Machine-learning estimates, not calculations

orthorhombic copper germanide (001) deposited on hexagonal cobalt (0001) by surrogate r2SCAN+rVV10 => interfacial work of separation 3.11 J m⁻²
cubic copper (111) deposited on orthorhombic magnesium germanium nitride (120) by surrogate r2SCAN+rVV10 (remark: this method failed a lab check: work of separation) => interfacial work of separation 2.03 J m⁻²
trigonal cadmium metaarsenate (10$\bar{1}$0) deposited on orthorhombic Si$_2$CN$_4$ (100) by surrogate r2SCAN+rVV10 => interfacial work of separation 1.76 J m⁻²
cubic copper(I) bromide (111)A deposited on orthorhombic silver thioarsenate (010) by surrogate r2SCAN+rVV10 => interfacial work of separation 0.6 J m⁻²